Surrogate-model predictions for real and hypothetical materials

Task: estimate the ML-r2SCAN meta-GGA result for rhombohedral ZrCr₃Cu₂S₈ [R-3m].
Answer: E_form -1.1 eV/atom

Task: estimate the ML-r2SCAN+rVV10 result for Pt2GeSb4 [Fd-3m].
Answer: estimated VBM–CBM gap 0.0 eV

Task: estimate the ML-r2SCAN meta-GGA result for the (211) face of cubic Sn₅Ag₃P₆ [I-43m].
Answer: ionization potential (IP) 5.0 eV

Task: estimate the ML-r2SCAN meta-GGA result for the (011) face of orthorhombic Sn₃Lu₄Er₂C₇ [Immm].
Answer: workfunction 3.6 eV